Estimates, from a fitted model

# ML-estimated band-gap energy [eV]; ML-estimated point of fusion [K]
ZnTiN2: 2.49, 1847
Mn4As2Br3: 2.16, 1036
Lu0.66Dy0.34VO4: 3.63, 1999
SnB2H2Se3: 2.27, 714
Nb3AgBi4O12: 2.66, 1289
Li0.7K0.3H2N: 3.88, 585
NaInS1.92Se0.08: 2.84, 1232
KAsPtO5: 2.22, 1266